{"compound": "sodium actinium titanium oxide NaAcTiO₄", "space_group": "P4/nmm", "method": "ML-HSE06", "predicted Eg [eV]": 4.12}
{"compound": "KLaGeS₄", "space_group": "P2₁", "method": "ML-HSE06", "predicted Eg [eV]": 3.45}